Estimated by a model fitted to DFT

Task: estimate the surrogate r2SCAN+rVV10 result for I4/mcm TiSb2(112) on P63mc MoN(11-20).
Answer: work of separation 2.52 J/m²

Task: estimate the surrogate r2SCAN+rVV10 result for a film of FeNi₃(110) on MoGe₂(101).
Answer: work of separation 3.85 J/m²